formula  space group  case  functional  E_vac − E_VBM [eV]
InB4As5  I-4, no. 82  (120) surface plane  ML-r2SCAN  5.16
Zr2Sr3O7  I4/mmm, no. 139  (001) surface plane  ML-r2SCAN  4.50